Approximate values: calculated results with some random noise added.

If approximate HSE06 + SOC is used for the Al0.625Ga0.375N/In0.0625Al0.9375N interface (substrate: In0.0625Al0.9375N(0001)), the resulting electron barrier from the first layer into the second is -0.09 eV.
For reference, the approximate HSE06 + SOC electron barrier from the first layer into the second for the Si0.28125Ge0.71875/Si0.15625Ge0.84375 interface (substrate: Si0.25Ge0.75(001)) is 0.0 eV.
In the case of the complex formed by a Hf-for-Al substitution and a Si-for-Al substitution in AlN, the transition level above valence band (0/-1) from approximate HSE06 hybrid DFT is about 4.61 eV.
The transition level above valence band (+1/0) obtained with approximate HSE06 hybrid DFT for the complex formed by an Al-for-Si substitution and a H interstitial in tetragonal HfSiO4 (No. 141) is -0.03 eV.
The approximate r2SCAN meta-GGA functional places the lowest energy found relative to the nearest pair (charge -2, 4.37 Å apart) for the complex formed by a Li-for-Al substitution and a Sc-for-Al substitution in AlN at 0.24 eV.
For the complex formed by a Ca-for-Ga substitution and a P-for-N substitution in GaN (remark: Ca_Ga–P_N can rearrange into a lower defect), approximate r2SCAN meta-GGA gives the lowest energy found relative to the nearest pair (charge -1, 3.74 Å apart) as -0.62 eV.
The predicted segregation energy (from the interior of Ge) for nitrogen occupying the germanium site at the interface of GaAs grown on (001)-oriented germanium (1.55×10¹⁴ atoms/cm²), using approximate r2SCAN meta-GGA, is about -0.39 eV.
Our approximate r2SCAN meta-GGA estimate of the energy relative to the main interface site (in place of Al, in the interior of In0.5Al0.5As) for Cd substituting for Al, Ga or In at the In0.5Al0.5As/In0.5Ga0.5As(001) interface (1.44×10¹⁴ atoms/cm²) is about 0.10 eV.
If you need the binding energy (positive if they attract) (Ge_Si(-1) + Hf_Si(0) → Ge_Si–Hf_Si(-1)) for the complex formed by a Ge-for-Si substitution and a Hf-for-Si substitution in low quartz (SiO2), approximate HSE06 hybrid DFT gives 0.31 eV.
In the approximate HSE06 hybrid DFT description of a H interstitial in c-BN, the transition level above valence band (0/-1) is about 3.8 eV.
Using approximate HSE06 hybrid DFT, we find that the transition level below conduction band (+2/0) for La on Hf's site next to Mg on Hf's site in monoclinic HfO2 (P21/c) (remark: the host may rearrange around La_Hf–Mg_Hf(+2); the host may rearrange around La_Hf–Mg_Hf(0)) is about 5.7 eV.
For migration of the Ti_Ca–V_Ca pair in fluorite-type CaF2 (q = 0), approximate r2SCAN meta-GGA gives the migration barrier (in all three dimensions) as 1.49 eV.
In approximate dielectric-dependent hybrid + SOC, the hole barrier from the first layer into the second associated with the Y0.5Bi0.5InO3/PbTiO3 interface (substrate: PbTiO3(001)) is about -0.29 eV.
The entry for the complex formed by a Sc-for-Hf substitution and a Sc-for-Hf substitution in orthorhombic HfO2 (No. 29) records the approximate HSE06 hybrid DFT binding energy (positive if they attract) (Sc_Hf(0) + Sc_Hf(0) → Sc_Hf–Sc_Hf(0)) as 0.94 eV.
Approximate HSE06 hybrid DFT puts the migration barrier (along [0 0 1]) for Cl hopping between interstitial positions in zircon-type ZrSiO4 (q = -1) (remark: In r2SCAN a form with the displaced host atom further from the guest, or the host further rearranged, lies up to 0.5 eV below the lowest compact form) at 0.2 eV.
Checked the approximate r2SCAN meta-GGA free energy of segregation to grain boundaries for Ge in the Ir matrix (T = 600 K) and got -0.85 eV.
The approximate HSE06 hybrid DFT number for the segregation energy (from the interior of Ge) of H as an interstitial at the interface of Ge on Si0.25Ge0.75(001) (1.59×10¹⁴ per cm²) (remark: the alloy is an ordered stand-in) is about 0.0 eV.
According to approximate r2SCAN+rVV10 with HSE06 band edges, the conduction offset (film less substrate) for CsAgO(110)/hexagonal GaN(11-20) equals about 0.40 eV.
